Properties predicted by machine learning for real and hypothetical materials (not first-principles results).

film of PbW on amorphous Al₂O₃ by ML-r2SCAN (remark: a learned potential made the glass; this method failed a lab check) => effective workfunction Φ_eff 4.2 eV
film of Mo₃Co on amorphous ZrO₂ by ML-r2SCAN (remark: a learned potential made the glass; this method failed a lab check) => effective workfunction Φ_eff 4.1 eV
film of crystalline TiC on amorphous SiO₂ by ML-r2SCAN (remark: a learned potential made the glass; this method failed a lab check) => effective workfunction Φ_eff 4.7 eV
film of La on amorphous HfSiO₄ by ML-r2SCAN (remark: a learned potential made the glass; this method failed a lab check) => effective workfunction Φ_eff 3.7 eV
film of crystalline Mg₃AlN₄ on amorphous HfO₂, interfacial oxygen 2 nm⁻² by ML-r2SCAN (remark: a learned potential made the glass; this method failed a lab check) => effective workfunction Φ_eff 3.8 eV
film of Ca₃Au on amorphous HfSiO₄ by ML-r2SCAN (remark: a learned potential made the glass; this method failed a lab check) => effective workfunction Φ_eff 3.7 eV
film of Cu₃Hf on amorphous Al₂O₃ by ML-r2SCAN (remark: a learned potential made the glass; this method failed a lab check) => effective workfunction Φ_eff 3.9 eV
film of crystalline W₃Mo on amorphous ZrO₂ by ML-r2SCAN (remark: a learned potential made the glass; this method failed a lab check) => effective workfunction Φ_eff 4.0 eV
film of Pb₃W on amorphous Al₂O₃ by ML-r2SCAN (remark: a learned potential made the glass; this method failed a lab check) => effective workfunction Φ_eff 4.1 eV
film of crystalline Mo₃Ag on amorphous HfO₂ by ML-r2SCAN (remark: a learned potential made the glass; this method failed a lab check) => effective workfunction Φ_eff 4.0 eV
film of Ru₃Rh on amorphous SiO₂ by ML-r2SCAN (remark: a learned potential made the glass; this method failed a lab check) => effective workfunction Φ_eff 4.4 eV
film of crystalline Ru₃Ir on amorphous Al₂O₃, interfacial oxygen 2 nm⁻² by ML-r2SCAN (remark: a learned potential made the glass; this method failed a lab check) => effective workfunction Φ_eff 5.2 eV